## Er3Tm3NpO12 (P4/ncc), calculated at 300 K
ML-r2SCAN results
lattice thermal conductivity κ_pure of isotopically pure material: 2.90 W m⁻¹ K⁻¹